Output of a DFT surrogate for real and hypothetical materials (not first-principles results).

C₁₄H₁₂Cl₂N₂O (P-1); ML-r2SCAN+rVV10; modulus of rigidity (G): 5.4 GPa